HfO2-TiO2-MgO glass (molar ratio 81:14:5) by ML-r²SCAN+rVV10 (remark: a learned potential made the glass) => density 8.61 g/cm³
amorphous Si90N10 at 2.285 g/cm³ by ML-r2SCAN meta-GGA (remark: a learned potential made the glass) => static dielectric constant 16.2